Surrogate-model predictions

1. defect chalcopyrite ZnIn<sub>2</sub>Te<sub>4</sub>(001) on cubic ZnSe<sub>2</sub>(100): ML-estimated r2SCAN+rVV10 work of separation 0.6 J/m²
2. cubic LaNi<sub>2</sub>(100) on monoclinic TaSb<sub>2</sub>(20-1): ML-estimated r2SCAN+rVV10 work of separation 2.3 J/m²
3. trigonal SiTe<sub>2</sub>(0001) on CsCl-type TlCl(110): ML-estimated r2SCAN+rVV10 (remark: this method failed a lab check: work of separation) work of separation 0.3 J/m²
4. bcc Mo(110) on orthorhombic MoO<sub>3</sub>(100): ML-estimated r2SCAN+rVV10 (remark: this method failed a lab check: work of separation) work of separation 2.5 J/m²
5. rhombohedral BaSiF<sub>6</sub>(10-10) on scheelite-type HfGeO<sub>4</sub>(001): ML-estimated r2SCAN+rVV10 work of separation 0.6 J/m²
6. hexagonal NbN(10-10) on hexagonal CdS(10-10): ML-estimated r2SCAN+rVV10 (remark: this method failed a lab check: work of separation) work of separation 0.5 J/m²
7. trigonal TiSe<sub>2</sub>(0001) on tetragonal MgSiAs<sub>2</sub>(100): ML-estimated r2SCAN+rVV10 (remark: this method failed a lab check: work of separation) work of separation 0.5 J/m²
8. tetragonal Ta<sub>5</sub>Ge<sub>3</sub>(110) on hexagonal Pd<sub>2</sub>Ge(11-21): ML-estimated r2SCAN+rVV10 work of separation 3.7 J/m²
9. Fm-3m Ag(100) on R-3c AlF3(10-14): ML-estimated r2SCAN+rVV10 (remark: this method failed a lab check: work of separation) work of separation 0.4 J/m²
10. trigonal V<sub>6</sub>C<sub>5</sub>(0001) on trigonal Ge<sub>2</sub>Sb<sub>2</sub>Te<sub>5</sub>(0001): ML-estimated r2SCAN+rVV10 (remark: this method failed a lab check: work of separation) work of separation 1.3 J/m²
11. Fd-3m ZnAl2S4(110) on Fm-3m Tl2PtCl6(110): ML-estimated r2SCAN+rVV10 work of separation 0.3 J/m²
12. cubic Co<sub>2</sub>MnSi(111) on bcc Ta(111): ML-estimated r2SCAN+rVV10 work of separation 4.9 J/m²